Machine-learning estimates for materials that may not exist

When a monoclinic Ag1 Na4 O6 Te1(11-1) slab (C2/c) (from the bulk band edges) is calculated with ML-r²SCAN, the E_vac − E_VBM is 4.28 eV.
When cubic intermetallic InHg3 (Pm-3m) is calculated with ML-LDA, the B0 is 53 GPa.
When triclinic thallium aluminum selenide (Tl3AlSe3) (P-1) is calculated with ML-r2SCAN and r2SCAN+rVV10, the high-frequency relative permittivity is 8.1.
When an Au (111) contact to WSe2 monolayer is calculated with ML-r2SCAN+rVV10 with HSE06 band edges (remark: this method failed a lab check), the n-type barrier height is 0.93 eV.
When Zr4B4Pd2C3 (Pbcn) is calculated with ML-r²SCAN, the predicted bandgap energy is 0.00 eV.
When tetragonal hafnium tin lead chloride (Hf2SnPbCl12) (P4_2/m) is calculated with ML-r2SCAN+rVV10, the hole eff. mass is 2.20 mₑ.
We ran ML-r²SCAN on cubic intermetallic ScRu2Pt (Fm-3m) and found that its B0 is 218 GPa.
When Si0.62Sr0.28Al0.05Ti0.05O1.7 glass is calculated with ML-HSE (remark: a learned potential made the glass), the predicted band gap including tail states is 4.82 eV.
We ran ML-r²SCAN on HfTaGa (Fmmm) and found that its E_f is -0.42 eV atom⁻¹.
When the (001) surface of ZrTaIr2GeSb (P-4m2) is calculated with ML-r²SCAN, the γ_surf is 2.21 J m⁻².
When monoclinic Mo2 O36 P6 Ra3 Te4 (P2_1) is calculated with ML-r²SCAN, the εs is 11.4.
We ran ML-HSE on orthorhombic Ge3 O17 Pb3 Si6 (Imma) and found that its predicted bandgap energy is 3.79 eV.